| crystal | theory | smallest cross-interface atomic separation [angstrom] |
|---|---|---|
| tetragonal Ba2SnO4(001) deposited on hexagonal MoS2(0001) | ML-r2SCAN+rVV10 | 3.3 |
| cubic InAs(100) deposited on tetragonal PtS(110) | ML-r2SCAN+rVV10 | 2.4 |